Estimated by a model fitted to DFT

compound	space group	system	method	remark	result
silicon	-	Ru on Si's site next to S on Si's site	estimated HSE06	shallow levels aren't counted	+2/+1 level relative to the VBM 0.6 eV
4H-SiC	P63mc	Ni atom at an interstitial site beside a Mg atom occupying a Si site	estimated HSE06	shallow levels aren't counted	thermodynamic 0/-1 level above the valence band 1.44 eV
monoclinic HfO2	-	V_O vacancy next to a N atom at an interstitial site	ML-estimated HSE06	shallow levels aren't counted	position of the +3/+1 level above the VBM 1.59 eV